# ML estimates for known or invented materials (not calculations)

ML-DFT-r2SCAN run on Mg₃CuS₄O₁₂ (R3, No. 146) finished: E_coh = 4.5 eV per atom
ML-DFT-r2SCAN run on IrGe (Pmn21) finished: E_coh = 5.8 eV per atom
ML-r2SCAN+rVV10 run on Al₂V₂Te₅ (R3̄m, No. 166) finished: E_coh = 3.8 eV per atom
ML-DFT-r2SCAN run on Sn5GaPt4 (P4/mmm) finished: E_coh = 4.5 eV per atom
ML-DFT-r2SCAN run on ScHf₅Fe₆ (Immm, No. 71) finished: E_coh = 5.5 eV per atom
ML-DFT-r2SCAN run on Ni₂Co₁₅Sn₂ (R3̄m, No. 166) finished: E_coh = 4.5 eV per atom
ML-DFT-r2SCAN run on Fe₄Re₄As₇P (P4mm, No. 99) finished: E_coh = 4.7 eV per atom
ML-DFT-r2SCAN run on GeNb₂V₇S₁₈ (P3̄m1, No. 164) finished: E_coh = 4.7 eV per atom
ML-DFT-r2SCAN run on In₂CdSnSe₃Po (Cm, No. 8) finished: E_coh = 2.8 eV per atom
ML-r2SCAN+rVV10 run on BiGaSe3 (P-1) finished: E_coh = 3.2 eV per atom
ML-r2SCAN+rVV10 run on C₂H₆N₆ (P2₁/c, No. 14) finished: E_coh = 4.2 eV per atom
ML-DFT-r2SCAN run on La₃ZrIr₈ (R3m, No. 160) finished: E_coh = 7.0 eV per atom
ML-DFT-r2SCAN run on MgZnGe₂As₂P₂ (C2, No. 5) finished: E_coh = 3.2 eV per atom
ML-DFT-r2SCAN run on LaTiSbO (P-3m1) finished: E_coh = 5.5 eV per atom
ML-DFT-r2SCAN run on Fe₄RuPd (F4̄3m, No. 216) finished: E_coh = 4.8 eV per atom
ML-r2SCAN+rVV10 run on RbLaP₂S₆ (P2₁/c, No. 14) finished: E_coh = 4.3 eV per atom
ML-r2SCAN+rVV10 run on Sr2NiAlN3 (P21/c) finished: E_coh = 4.8 eV per atom
ML-DFT-r2SCAN run on SrThN₂ (R3̄m, No. 166) finished: E_coh = 5.8 eV per atom
ML-DFT-r2SCAN run on Ta₄PdCu (P4/mcc, No. 124) finished: E_coh = 6.7 eV per atom
ML-DFT-r2SCAN run on Cs₂YbIrO₆ (P3m1, No. 156) finished: E_coh = 4.5 eV per atom
ML-DFT-r2SCAN run on HfTiCoBiO₈ (R3, No. 146) finished: E_coh = 5.6 eV per atom
ML-DFT-r2SCAN run on Pd₅Mg₃ (Cmcm, No. 63) finished: E_coh = 3.9 eV per atom
ML-DFT-r2SCAN run on Ca₂HgZnAs₂S (R3m, No. 160) finished: E_coh = 3.2 eV per atom
ML-DFT-r2SCAN run on MnCoAl2 (P4/mmm) finished: E_coh = 4.2 eV per atom
ML-DFT-r2SCAN run on MnGe6Al2 (P-31m) finished: E_coh = 3.7 eV per atom
ML-DFT-r2SCAN run on Mn₁₇Fe₂Mo₃Ru₆ (R3m, No. 160) finished: E_coh = 4.2 eV per atom
ML-DFT-r2SCAN run on Mg₂Co₃Ge (R3̄m, No. 166) finished: E_coh = 3.7 eV per atom
ML-r2SCAN+rVV10 run on Y₃GaO₆ (R3̄, No. 148) finished: E_coh = 6.8 eV per atom
ML-DFT-r2SCAN run on TiMoP2 (P-3m1) finished: E_coh = 5.2 eV per atom
ML-DFT-r2SCAN run on Rb3PSe4 (Pnma) finished: E_coh = 3.0 eV per atom
ML-DFT-r2SCAN run on W₁₅AlGa₁₆ (C2, No. 5) finished: E_coh = 5.2 eV per atom
ML-DFT-r2SCAN run on Sc₃HfTi₂N₆ (C2/m, No. 12) finished: E_coh = 6.8 eV per atom